Within ML-r²SCAN, Ba2 Sb6 Si1 in C2/m (remark: without LO-TO splitting) is found to have an ω_max(Γ) of 303 cm⁻¹. Within ML-r2SCAN+rVV10, Sb2 Se1 Te2 in P-3m1 is found to have a modulus of rigidity of 19.6 GPa. Within ML-r²SCAN, ZrICl in Cm is found to have a predicted E_gap of 0.76 eV. Within ML-r2SCAN+rVV10, Ce1 Li1 Se2 in I41/amd is found to have an enthalpy of formation of -1.93 eV per atom.